| formula | symmetry | case | method | remark | result |
|---|---|---|---|---|---|
| Y2HfIn3 | Immm | - | ML-PBEsol + SOC | - | resistivity at 300 K 49 μΩ cm |
| Y9Hf9Mn2V2Ga16B16 | Pmm2 | - | ML-DFT-r2SCAN | - | estimated band gap 0.00 eV |
| Ca2Ta6O15(SeO3)2 | C2/m | - | ML-DFT-r2SCAN | - | bulk modulus 124 GPa |
| Al(110)/1L WSSe (S side down) contact | - | - | ML-r²SCAN+rVV10 with HSE06 band edges | this method failed a lab check | electron barrier 0.31 eV |
| Im-3m Fe(110) on Pmn21 Te2SO7(010) | - | - | ML-r²SCAN+rVV10 | this method failed a lab check | work of separation 0.84 J/m² |
| Zr3Sc2Al4 | P6_3/mcm | - | ML-DFT-r2SCAN | - | shear modulus 66 GPa |
| Pb2Sc5Ti2N6 | P63/mmc | - | ML-r²SCAN+rVV10 | - | bulk modulus 145 GPa |
| silicon yttrium phosphorus oxide glass (Y/(Si+Y+P) = 0.29, P/(Si+Y+P) = 0.1) | - | - | ML-r²SCAN+rVV10 | a learned potential made the glass | Young's modulus 74 GPa |
| TiTa2S4 | P-3m1 | - | ML-r²SCAN+U | - | formation energy -1.25 eV/atom |
| cubic TlBr(110) on a hexagonal MgMoN2(0001) substrate | - | - | ML-r²SCAN+rVV10 with HSE06 band edges | - | valence offset (film less substrate) -2.33 eV |
| PbBi2MgO6 | R3 | - | ML-r²SCAN+U and HSE06 | - | electronic permittivity 5.40 |
| VNi3/GaN(000-1) metal-semiconductor junction | - | - | ML-DFT-r2SCAN | - | interface energy 1.99 J/m² |
| TeO3 | P21/c | (110) surface, from the bulk band edges | ML-DFT-HSE06 | - | ionization potential 10.42 eV |
| Li3PuO4 | I4/mmm | neutral Li vacancy defect (Vac_Li), lithium-rich environment | ML-DFT-r2SCAN | - | formation energy 3.60 eV |
| (100)-oriented Sn7TiO16 surface | Immm | from the bulk band edges | ML-DFT-HSE06 | - | ionization potential 9.00 eV |
| Ho2F3Al | R-3m | (21-31) surface | ML-DFT-r2SCAN | - | work function 3.09 eV |